- cubic ScPt (110)/cubic BaZrO3 (100): ML-r2SCAN+rVV10 with HSE06 band edges (remark: this method failed a lab check) barrier height Φ_Bn 0.65 eV
- α-Al (111)/hexagonal InGaO3 (0001): ML-r2SCAN+rVV10 with HSE06 band edges (remark: this method failed a lab check) barrier height Φ_Bn -0.38 eV